Compound	Space group	Functional	Predicted E_g [eV]
Pd2RhTe6	C2/m, #12	ML-r2SCAN+rVV10	0.00
TiIrSi	F-43m, #216	ML-r2SCAN	0.00
C6H7CaI2NO	P-1, #2	ML-r2SCAN+rVV10	3.08
Sb3PTe6	P2_1/m, #11	ML-r2SCAN	0.04
Ce7HfTl14P9Se6S28	P2/m, #10	ML-r2SCAN+rVV10	0.69
La4Ga16CoIr3	Pmmm, #47	ML-r2SCAN	0.00
Sr2MgInGa2Ag18	P4/mmm, #123	ML-r2SCAN	0.00
Li4LaAl3Ge4	P-3m1, #164	ML-r2SCAN	0.00